According to ML-r2SCAN with HSE06 band edges, the O_i defect in lanthanum oxide (Ia-3) (remark: further charges may be stable) has a (1+/0) CTL above the VBM of 0.56 eV.